{"formula": "AgCd2AlGe4S8Cl8", "sg": "P21", "xc": "ML-r²SCAN", "formation energy per atom [eV/atom]": -0.9}
{"formula": "Na2TlCl5", "sg": "Cmcm", "xc": "ML-r2SCAN+rVV10", "predicted VBM–CBM gap [eV]": 2.4}
{"formula": "cubic CsPbBr3(110)/rhombohedral Al6Ge5(10-11) junction", "xc": "ML-r2SCAN+rVV10 with HSE06 band edges", "VBO (CsPbBr3 − Al6Ge5) [eV]": -0.6}
{"formula": "GaAlBN3", "sg": "Cm", "xc": "ML-r²SCAN", "predicted VBM–CBM gap [eV]": 3.8}
{"formula": "MgCd4O5", "sg": "P3m1", "case": "Cd vacancy, in the growth that favours it most", "xc": "ML-r2SCAN with HSE06 band edges", "remark": "further charges may be stable", "formation energy (E_F = E_g/2) [eV]": 3.7}
{"formula": "amorphous Ti0.6Al0.4O1.8 on GaN", "xc": "ML-r2SCAN with hybrid band edges", "remark": "a learned potential made the glass; this method failed a lab check", "CBO (Ti0.6Al0.4O1.8 − GaN) [eV]": 1.1}
{"formula": "Sn(101)/single-layer HfS2 junction", "xc": "ML-r2SCAN+rVV10 with HSE06 band edges", "remark": "this method failed a lab check", "electron injection barrier [eV]": 0.3}
{"formula": "W2O", "sg": "P4/mmm", "xc": "ML-GGA-PBEsol", "G [GPa]": 132}